Estimated by a model fitted to DFT

Q: What does ML-predicted r2SCAN+rVV10 give for an InTe(100)/PbF₄(001) junction (remark: this method failed a lab check: work of separation)?
A: The interfacial work of separation is 1.41 J m-2.

Q: What does ML-predicted r2SCAN+rVV10 give for P-6m2 WC(11-20) on R-3c CaCO3(21-34) (remark: this method failed a lab check: work of separation)?
A: The interfacial work of separation is 0.99 J m-2.

Q: What does ML-predicted r2SCAN+rVV10 give for a NdBO₃(100)/CaO(100) junction?
A: The interfacial work of separation is 0.85 J m-2.

Q: What does ML-predicted r2SCAN+rVV10 give for a Ge(100)/SrTiN₂(001) junction?
A: The interfacial work of separation is 1.71 J m-2.